Estimates, from a fitted model

Columns: ML-estimated band gap [eV]; ML-estimated dielectric constant; ML-estimated ΔH_f [eV/atom]
Cs3Ge2Cl7 3.5 10 -1.6
Na0.9Tl0.1Br 5.3 7.8 -1.7
Li0.9Cs0.1I 5.9 12 -1.5
ZnSiAg2Se4 2.4 9 -0.48
Li0.9Cu1.1ZnSnS4 1.8 9 -0.8
BaSnCu2SSe3 1.7 12 -0.9
K1.8Rb0.2TeCl6 2.5 9 -1.4
K4Zr3Se12S3 1.9 13 -1.2
Gd2Ti2Te2O5 0.50 30 -2.9
Sr5B3H0.3O9F0.7 6.0 10 -3.2
Si0.94B0.06 0.9 13 0.01
NaCo0.14S4Pt1.86 1.2 12 -0.57
VLi(BrO4)2 2.7 12 -0.75
Nd4Pb7Se13 0.71 100 -1.2
NaScTe1.88S0.12 1.4 17 -1.4
Cs4Hg3GeSe3S4 2.3 10 -0.9